Task: estimate the ML-r2SCAN meta-GGA result for niobium(V) oxynitride in P2_1/c.
Answer: mean lattice thermal conductivity with one isotope of each element at 300 K by the Boltzmann equation in r2SCAN 20.8 W/(m K)